Machine-learning estimates, not calculations

ML-predicted HSE06 gives the Ni interstitial paired with the Al-on-Hf substitution at nearest-neighbour distance in monoclinic HfO2 (remark: shallow levels aren't counted) an energy of the 0/-1 transition above the valence band top of 3.64 eV.